# Properties predicted by machine learning for known or invented materials (not calculations)

At the ML-r2SCAN with HSE06 band edges level, the ZrB₁₂–BeTe (001) interface (remark: this method failed a lab check) shows an EF − Ev at the interface of 0.8 eV. According to ML-r2SCAN with HSE06 band edges, the SrGe–InGaAs₂ (110) interface (remark: this method failed a lab check) has an EF − Ev at the interface of 0.7 eV.